Estimated by a model fitted to DFT

When I4/mmm Pt2Si(100) on C2/c Li3TaO4(001) is calculated with ML-r2SCAN+rVV10 (remark: this method failed a lab check: work of separation), the work of separation is 0.91 J/m².